ML-r2SCAN predicts that amorphous Mg-Si-Al-O (cation ratio Mg:Si:Al = 62:30:8) (remark: a learned potential made the glass) has a ΔE$_{form}$ of -2.9 eV/atom.
ML-r2SCAN gives amorphous Si$_{29.9}$Ta$_{3.6}$Al$_{2.5}$O$_{46.7}$N$_{17.3}$ (remark: a learned potential made the glass) a ΔE$_{form}$ of -2.3 eV/atom.